Estimates, from a fitted model

For each compound: ML-estimated bandgap [eV]; ML-estimated atomic volume [Å³ per atom]
Al2 K9 P5: 1.44 31
O5 P2 S2 Zr2: 3.52 17.1
Br1 Mo1 Na3 O4: 4.46 17.5
Hg1 Se4 Si1 Tl1: 2.03 27
BaCoS1.99O0.01 [Cmme, orthorhombic]: 1.09 24
Ge0.98Sn0.02S: 1.57 21
Ca4BaTe5: 3.34 34
InSb0.99P0.01: 0.17 34